However they are worded, all statements below give machine-learned estimates of the named method's results, not calculations or measurements. Some random noise has been added.

Our estimated HSE06 estimate of the pair dissociation energy (energy needed to split the neutral pair into isolated neutral defects) for an extra Au atom between lattice sites paired with the Mn-on-Ge substitution at nearest-neighbour distance in germanium is 1.7 eV.
In the estimated HSE06 description of Sn substituting for Ge and the Ag_Si substitutional defect on neighbouring sites in SiGe, ordered as zinc blende (the real alloy is random), the pair binding energy (neutral charge states, negative if unbound) is about 0.21 eV.
Estimated HSE06 | Sc at an interstitial site in the first coordination shell of one Ca atom in place of a host Si atom in silicon | pair binding energy (neutral charge states, negative if unbound) | 2.78 eV
The estimated HSE06 number for the defect-pair binding energy of a complex of a single Ta interstitial and H substituting for Ge at nearest-neighbour separation in SiGe (remark: all defects neutral) is 2.8 eV.
We report the estimated HSE06 defect-pair binding energy for a substitutional Se atom in the first coordination shell of the Co_Si substitutional defect in silicon (remark: all defects neutral) as about 2.3 eV.
For the As_Si substitutional defect and N on the Ge sublattice on neighbouring sites in SiGe, estimated HSE06 gives the pair binding energy (energy of the isolated neutral defects minus that of the neutral pair) as about 1.7 eV.
The estimated HSE06 number for the binding energy (drop in energy from two distant neutral defects to one neutral pair) of the nearest-neighbour pair of a single Hf interstitial and substitutional Nb on the Si site in Si (Fd-3m) is about 1.7 eV.
For reference, the estimated HSE06 pair dissociation energy (energy needed to split the neutral pair into isolated neutral defects) for germanium containing Ag substituting for Ge and Ti at a site normally held by Ge as nearest neighbours is about 0.9 eV.
For one Au atom in an interstitial position next to the B_i defect in SiGe (F-43m) (remark: all defects neutral), the defect-pair binding energy expected from estimated HSE06 is 1.64 eV.
The neutral-state binding energy obtained with estimated HSE06 for an extra W atom between lattice sites and an interstitial Li atom side by side in Ge is 0.76 eV.
If estimated HSE06 is used for a single W atom replacing Si immediately neighbouring a single Cu interstitial in Si, the resulting pair stabilization energy (energy saved by combining two neutral defects into a neutral complex) is about 1.77 eV.
For reference, the estimated HSE06 trapping energy (energy released when the neutral cluster binds one more neutral interstitial) for Ag at an interstitial site added to a cluster of two Be substituted next to a vacancy in Ge (Fd-3m) is 3.2 eV.
Q: What is the estimated HSE06 total neutral-cluster binding energy for a vacancy with one Si and three Se on neighbouring lattice sites in germanium? A: 6.5 eV.
